Estimated by a model fitted to DFT

Within ML-predicted r²SCAN+rVV10, a ZrTe3(001)/LaRhO3(001) stack (remark: this method failed a lab check: work of separation) is found to have a work of separation (WoS) of 0.8 J m⁻². Within ML-predicted r²SCAN+rVV10, an YGa2(0001)/Ba2HfS4(001) stack (remark: this method failed a lab check: work of separation) is found to have a work of separation (WoS) of 1.2 J m⁻². Within ML-predicted r²SCAN+rVV10, a ZrPtGe(101)/Ho(0001) stack is found to have a work of separation (WoS) of 3.5 J m⁻². a Sc3InN(111)/Cu(110) stack was studied in ML-predicted r²SCAN+rVV10, where its work of separation (WoS) equals 3.1 J m⁻². Within ML-predicted r²SCAN+rVV10, a DyH2(111)/TaAs2(20-1) stack is found to have a work of separation (WoS) of 2.1 J m⁻². a BaPd(111)/Al2Ge2O7(100) stack was studied in ML-predicted r²SCAN+rVV10 (remark: this method failed a lab check: work of separation), where its work of separation (WoS) equals 2.3 J m⁻². R-3m NaTlO2(10-14) on I4/mmm Sr2ZnN2(001) was studied in ML-predicted r²SCAN+rVV10, where its work of separation (WoS) equals 0.9 J m⁻². Within ML-predicted r²SCAN+rVV10, Ir(001) on Ta-ended TaN(0001) (ε-TaN structure) (remark: this method has passed no lab check, and failed one on pairs that react) is found to have an interfacial cleavage energy of 7.2 J m⁻². Within ML-predicted r²SCAN+rVV10, a TiRu(110)/ZnSnF6(01-12) stack (remark: this method failed a lab check: work of separation) is found to have a work of separation (WoS) of 1.6 J m⁻². Within ML-predicted r²SCAN+rVV10, a FeAl6(111)/Hf3Ge2(110) stack is found to have a work of separation (WoS) of 3.1 J m⁻². Within ML-predicted r²SCAN+rVV10, a ZrB12(100)/Bi2SiO5(100) stack (remark: this method failed a lab check: work of separation) is found to have a work of separation (WoS) of 2.9 J m⁻². Within ML-predicted r²SCAN+rVV10, the Zr-terminated SrZrO3(101)/Rh(111) interface (remark: this method failed a lab check: a work of adhesion's change between two substrates) is found to have an interfacial cleavage energy of 1.6 J m⁻². P63/mmc Ti(10-10) on P63/mmc Mg(0001) was studied in ML-predicted r²SCAN+rVV10, where its work of separation (WoS) equals 2.4 J m⁻². a ZrTe3(10-1)/Ru(0001) stack was studied in ML-predicted r²SCAN+rVV10, where its work of separation (WoS) equals 2.3 J m⁻². an YCu5(0001)/KN3(001) stack was studied in ML-predicted r²SCAN+rVV10 (remark: this method failed a lab check: work of separation), where its work of separation (WoS) equals 0.6 J m⁻². Within ML-predicted r²SCAN+rVV10, Fm-3m Rh(111) on C2/m Nb2Se(100) is found to have a work of separation (WoS) of 3.4 J m⁻². the V-terminated V3Si(111)/Sc(0001) interface was studied in ML-predicted r²SCAN+rVV10 (remark: this method has passed no lab check, and failed one on pairs that react), where its interfacial cleavage energy equals 3.6 J m⁻². Within ML-predicted r²SCAN+rVV10, a NbB(010)/V3Si(100) stack is found to have a work of separation (WoS) of 5.4 J m⁻². a LaCuO3(01-12)/CoGa(110) stack was studied in ML-predicted r²SCAN+rVV10, where its work of separation (WoS) equals 3.2 J m⁻². a TiNiSn(110)/ZnIn2Te4(100) stack was studied in ML-predicted r²SCAN+rVV10, where its work of separation (WoS) equals 1.6 J m⁻². Within ML-predicted r²SCAN+rVV10, the CaWO4(112)/Pb(001) interface (remark: this method failed a lab check: a work of adhesion's change between two substrates) is found to have an interfacial cleavage energy of 0.4 J m⁻². Within ML-predicted r²SCAN+rVV10, a tetragonal MoO2(100)/TaSb2(001) stack is found to have a work of separation (WoS) of 2.5 J m⁻². a LaMg2(111)/hexagonal La(0001) stack was studied in ML-predicted r²SCAN+rVV10, where its work of separation (WoS) equals 1.8 J m⁻². a Cu(100)/ε-GaSe(0001) stack was studied in ML-predicted r²SCAN+rVV10 (remark: this method failed a lab check: work of separation), where its work of separation (WoS) equals 0.7 J m⁻².